Approximate values from a learned model for possibly hypothetical materials (not first-principles results).

Compound; Space group; Theory; Predicted Eg [eV]
KGd2YO4I2; P4/mmm; ML-r2SCAN+rVV10; 3.20
AuGeSb; C2; ML-r²SCAN; 0.00